According to ML-r2SCAN, a-Se0.47Sb0.36Ag0.17 (remark: a learned potential made the glass) has a static dielectric constant of 28.4.